Estimates for ideal, clean interfaces

crystal, functional, remark, result
scandium antimonide (100) (Fm-3m) on lead zirconate (001) (Pbam), surrogate r²SCAN+rVV10, this method failed a lab check: work of separation, work of interfacial separation 1.28 J/m^2
Im-3m Nb(110) on P63/mmc Mg(10-10), surrogate r²SCAN+rVV10, -, work of interfacial separation 2.54 J/m^2
holmium monosulfide (100) (Fm-3m) on LaPb₃ (110) (Pm-3m), surrogate r²SCAN+rVV10, -, work of interfacial separation 1.02 J/m^2
molybdenum (110)/Al-terminated aluminium diboride-structured aluminum diboride (0001) stack, surrogate r²SCAN+rVV10, "this method has passed no lab check, and failed one on pairs that react", work of separation (WoS) 4.68 J/m^2
titanium digermanide (010) (Fddd) on zirconium trisulfide (001) (P2₁/m), surrogate r²SCAN+rVV10, this method failed a lab check: work of separation, work of interfacial separation 0.42 J/m^2
Zr₃AlN (001) (Cmcm) on magnesium oxide (100) (Fm-3m), surrogate r²SCAN+rVV10, this method failed a lab check: work of separation, work of interfacial separation 0.82 J/m^2
Fm-3m CaSe(100) on F-43m BeTe(100), surrogate r²SCAN+rVV10, -, work of interfacial separation 0.84 J/m^2
Fm-3m K2PdCl6(100) on P41212 SiO2(001), surrogate r²SCAN+rVV10, -, work of interfacial separation 1.24 J/m^2